ML estimates for possibly hypothetical materials (not calculations)

ML-HSE06 with spin–orbit coupling run on GaAs0.125P0.875/GaAs0.375P0.625 on GaAs0.625Sb0.375(001) (remark: this method failed a lab check) finished: barrier height for holes going from GaAs0.125P0.875 to GaAs0.375P0.625 = -0.05 eV
ML-HSE06 with spin–orbit coupling run on junction between In0.125Al0.5Ga0.375As and InxGa1−xP (x = 0.3125), coherently strained to (001)-oriented In0.375Al0.625As (remark: this method failed a lab check) finished: barrier height for holes going from In0.125Al0.5Ga0.375As to In0.3125Ga0.6875P = 0.03 eV
ML-HSE06 with spin–orbit coupling run on In0.125Ga0.875Sb/InAs on InP(110) (remark: this method failed a lab check) finished: barrier height for holes going from In0.125Ga0.875Sb to InAs = 0.76 eV
ML-HSE06 with spin–orbit coupling run on junction between GaSb and In0.6875Al0.3125As0.125P0.875, coherently strained to (001)-oriented GaAs (remark: this method failed a lab check) finished: barrier height for holes going from GaSb to In0.6875Al0.3125As0.125P0.875 = 1.57 eV
ML-HSE06 with spin–orbit coupling run on junction between GaSb and AlAs1−xSbx (x = 0.1875), coherently strained to (001)-oriented In0.125Al0.875Sb (remark: this method failed a lab check) finished: barrier height for holes going from GaSb to AlAs0.8125Sb0.1875 = 0.60 eV
ML-HSE06 with spin–orbit coupling run on junction between In0.25Al0.625Ga0.125As0.25P0.75 and MgS1−xTex (x = 0.125), coherently strained to (001)-oriented GaAs (remark: this method failed a lab check) finished: barrier height for holes going from In0.25Al0.625Ga0.125As0.25P0.75 to MgS0.875Te0.125 = 1.02 eV
ML-HSE06 with spin–orbit coupling run on junction between Si1−xGex (x = 0.9375) and Si1−xGex (x = 0.5), coherently strained to (001)-oriented Si (remark: this method failed a lab check) finished: barrier height for holes going from Si0.0625Ge0.9375 to Si0.5Ge0.5 = 0.47 eV
ML-HSE06 with spin–orbit coupling run on junction between Ge1−xSnx (x = 0.125) and Si1−xGex (x = 0.5), coherently strained to (110)-oriented Si0.25Ge0.75 (remark: this method failed a lab check) finished: barrier height for holes going from Ge0.875Sn0.125 to Si0.5Ge0.5 = 0.71 eV
ML-HSE06 with spin–orbit coupling run on junction between InxGa1−xAs (x = 0.3125) and InAs1−xPx (x = 0.5), coherently strained to (001)-oriented GaAs (remark: this method failed a lab check) finished: barrier height for holes going from In0.3125Ga0.6875As to InAs0.5P0.5 = 0.07 eV
ML-HSE06 with spin–orbit coupling run on junction between ZnxCd1−xSe (x = 0.1875) and InAs1−xPx (x = 0.8125), coherently strained to (001)-oriented InP (remark: this method failed a lab check) finished: barrier height for holes going from Zn0.1875Cd0.8125Se to InAs0.1875P0.8125 = -0.40 eV
ML-HSE06 with spin–orbit coupling run on junction between In0.5625Al0.0625Ga0.375As and In0.1875Al0.8125As0.6875Sb0.3125, coherently strained to (110)-oriented Hg0.1875Mg0.8125Se (remark: this method failed a lab check) finished: barrier height for holes going from In0.5625Al0.0625Ga0.375As to In0.1875Al0.8125As0.6875Sb0.3125 = 0.02 eV
ML-HSE06 with spin–orbit coupling run on junction between In0.25Ga0.75As0.75Sb0.25 and InxAl1−xP (x = 0.5625), coherently strained to (001)-oriented GaAs (remark: this method failed a lab check) finished: barrier height for holes going from In0.25Ga0.75As0.75Sb0.25 to In0.5625Al0.4375P = 1.19 eV